Neural-network predictions (not calculations)

| Compound | Space group | Functional | Isochoric specific heat capacity (298 K) [kJ/(kg K)] |
|---|---|---|---|
| As1 O1 Sm1 Zn1 | P4/nmm | ML-DFT-r2SCAN | 0.290 |
| C4 Fe1 Mn2 | I41/acd | ML-DFT-r2SCAN | 0.555 |